In0.9375Al0.0625As0.875Sb0.125–In0.6875Ga0.3125As0.375Sb0.625 heterointerface, coherently strained to (110)-oriented GaSb by ML-HSE06 + spin-orbit coupling (remark: this method failed a lab check) -> conduction-band edge of In0.6875Ga0.3125As0.375Sb0.625 above that of In0.9375Al0.0625As0.875Sb0.125 0.35 eV